Machine-learning estimates, not calculations

crystal	space group	case	functional	remark	result
θ-Al2O3	-	nearest-neighbour configuration of N on the O sublattice and W substituting for Al	surrogate HSE06	shallow levels aren't counted	0/-1 level, VBM-referenced 5.52 eV
HfZrO4	Pc	single Fe atom replacing Zr immediately neighbouring the Y_Zr substitutional defect, an ordered alloy	ML-estimated HSE06	shallow levels aren't counted	location of ε(-2/-3) above the valence band edge 3.43 eV
β-Si3N4	P63/m	Fe substituting for Si paired with a vacant N site at nearest-neighbour distance	ML-HSE06	shallow levels aren't counted	transition level above valence band (0/-1) 2.42 eV
cubic BN	-	Mg on the B site paired with the B vacancy	estimated HSE06	shallow levels aren't counted	location of ε(-2/-3) above the valence band edge 3.61 eV
wurtzite GaN	-	complex of substitutional tin on the gallium sublattice and a potassium atom at an interstitial site	ML-predicted HSE06	shallow levels aren't counted	+2/0 thermodynamic level (from VBM) 3.09 eV
low quartz (SiO2)	-	Be on Si's site next to C on O's site	ML-estimated HSE06	shallow levels aren't counted	energy of the -1/-2 transition above the valence band top 5.84 eV
zinc-blende GaSb	-	1NN complex of one O atom in place of a host Sb atom with C substituting for Ga	surrogate HSE06	shallow levels aren't counted	ε(+2/+1) above the valence band maximum 0.09 eV
hafnon (HfSiO4)	-	complex of Lu substituting for Hf and Lu at a Si site	estimated HSE06	shallow levels aren't counted	transition level above valence band (+1/0) 0.49 eV